Estimated by a model fitted to DFT

## monoclinic HfO2 in P21/c, vacancy left by a missing Hf atom next to an interstitial N atom
ML-HSE06 results
binding energy, neutral complex from neutral partners: 4.99 eV

## monoclinic ZrO2, complex of substitutional B on the Zr site and C occupying one O site at nearest-neighbour separation
ML-estimated HSE06 results
remark: shallow levels aren't counted
location of ε(+1/-3) above the valence band edge: 3.68 eV

## 4H-SiC, extra Li atom between lattice sites adjacent to substitutional Mg on the Si site
estimated HSE06 results
binding energy when E_F lies at the conduction band's bottom: 1.56 eV

## wurtzite GaN in P63mc, substitutional K on the Ga site adjacent to the Li_Ga substitutional defect
surrogate HSE06 results
remark: shallow levels aren't counted
E(-2/-3) − E_VBM: 2.06 eV